Predictions of a model fitted to DFT for possibly hypothetical materials (not simulated directly)

Ga₃Mo₂S₇ (space group #174) by ML-HSE06 -> ε_∞ 7.6
BiScSe3 (space group Pnma) by ML-HSE06, on the structure from r²SCAN+rVV10 -> high-frequency dielectric constant (HSE06) 10
InTaO₂C (space group #9) by ML-r2SCAN -> ε_∞ 8
Ba₂PO₃N (space group #62) by ML-r2SCAN -> optical dielectric constant calculated with r2SCAN 3.6
Rb₈BaZr₂NbNO₁₀ (space group #82) by ML-r2SCAN -> ε_∞ 3.1
ScAsO3 (space group R-3) by ML-HSE06 -> ε_∞ 3.5
tantala (space group #139) by ML-HSE06 -> ε_∞ 4.2
BaLaTaO₅ (space group #14) by ML-r2SCAN -> ε_∞ 4.2
AgF3 (space group P6122) by ML-r2SCAN -> ε_∞ 6.9
CaAgScS₃ (space group #11) by ML-r2SCAN -> ε_∞ 6.7
PrTiF₇ (space group #4) by ML-r²SCAN0 -> ε_∞ 2.2
Ca₂TiTcO₆ (space group #14) by ML-HSE06 -> ε_∞ 5.6